To the reader: each result here is what a machine-learned model estimates the named functional would give, not a calculation or measurement. Some random noise has been added.

For a defect pair of a fluorine substitutional on germanium and a fluorine substitutional on germanium (FGe–FGe) in zinc-blende Si0.5Ge0.5 (ordered alloy structure), the binding energy (positive if they attract) (between neutral defects) at the ML-HSE06 level of theory is 1.83 eV.
Modelling the vacancy-centred Al3CV cluster in diamond-cubic Ge (remark: all defects neutral) with ML-HSE06, one finds that the overall binding energy is about 1.48 eV.
The binding energy of the complex (positive = bound) for neutral pair from neutral constituents obtained with ML-HSE06 for the (Ni_i–C_Ge) defect complex in zinc-blende SiGe (F-43m, long-range-ordered alloy) is 0.22 eV.
Our ML-HSE06 estimate of the E_bind (neutral defects, > 0 is attractive) for Cr on Si's site next to Ti on Si's site in diamond cubic Si (Fd-3m) is about 1.4 eV.
The ML-HSE06 result for the E_bind (neutral pair from neutral constituents, positive if bound) of a F–Co defect pair (F_i–Co_Ge) in diamond-cubic Ge (No. 227) is 1.4 eV.
What does ML-HSE06 give for the binding energy (positive if they attract) (between neutral defects) of the Sc_Si–V_Si center in zinc-blende SiGe (atomically ordered alloy)? about 2.89 eV.
If ML-HSE06 is used for a W substitutional adjacent to the Cl interstitial in α-Ge, the resulting association energy (neutral pair from neutral constituents, positive means attraction) is 0.9 eV.
Note that the ML-HSE06 interstitial-to-cluster binding energy for a vacancy with four Bi on neighbouring lattice sites in diamond cubic silicon (Fd-3m) after capturing an extra Fe atom between lattice sites (remark: all defects neutral) is 0.5 eV.
